Compound	Method	Remark	Static relative permittivity
glassy Al32.2Hf7.1O57N3.6	ML-r2SCAN	a learned potential made the glass	10.7
glassy SiB1.833C1.333 (ρ = 2.629 g/cm³)	ML-r2SCAN	a learned potential made the glass	15.4
amorphous Sn61Lu36La3 oxide	ML-r2SCAN	a learned potential made the glass	15.2
glassy SnSbTe (atomic ratio Sn:Sb:Te = 13:25:62)	ML-r2SCAN	a learned potential made the glass	41.8